According to ML-r2SCAN meta-GGA, Cs₃Cd₂HgF₉ in P3̄m1 has a hole mass of 1.3 m_e.

At the ML-r2SCAN meta-GGA level, LaPrY₂Sb₄S₁₆ in Cmc2₁ shows a hole mass of 1.7 m_e.

According to ML-r²SCAN+rVV10, BaCa₂Mg₃As₄ in P2₁2₁2₁ has a hole mass of 0.6 m_e.

At the ML-r2SCAN meta-GGA level, C₂₀H₁₄BN in Amm2 shows a hole mass of 5 m_e.

According to ML-r²SCAN+rVV10, K3ICl2 in P-3m1 has a hole mass of 2.9 m_e.

According to ML-r2SCAN meta-GGA, ScTaPd₂Sn₂ in Pmn2₁ has a hole mass of 0.8 m_e.

According to ML-r2SCAN meta-GGA, Y₂Ni₂O₇ in Fd3̄m has a hole mass of 2.3 m_e.

According to ML-r2SCAN meta-GGA, LiAlO₂ in Fd3̄m has a hole mass of 2.1 m_e.